Estimates, from a fitted model

For each compound: ML-estimated direct gap [eV]; ML-estimated volume per atom [Å³]; ML-estimated formation enthalpy [eV/atom]; ML-estimated band gap [electron volts]; ML-estimated room-temperature thermal conductivity [W/(m K)]
K<sub>2</sub>PdSi<sub>2</sub> [P-3m1, No. 164], 1.50 28.1 -0.27 1.4 2.09
Sn<sub>0.78</sub>In<sub>0.22</sub>S, 1.48 24.3 -0.53 1.3 0.87
RbCd<sub>2</sub>Br<sub>5</sub>, 4.19 32.1 -1.3 3.8 0.52
GeO<sub>0.14</sub>Se<sub>0.86</sub>, 1.26 23.2 -0.36 1.3 1.03
Ba<sub>0.4</sub>Sr<sub>0.6</sub>ZrO<sub>3</sub>, 5.24 14.22 -3.7 5.2 3.64
CsLaSe<sub>2</sub>, 3.26 35.8 -2.0 3.2 1.46
ZnBiW<sub>2</sub>O<sub>8</sub>, 3.59 12.79 -2.0 3.3 1.56
Co2Os2O7, 0.37 10.35 -1.2 0.41 8.4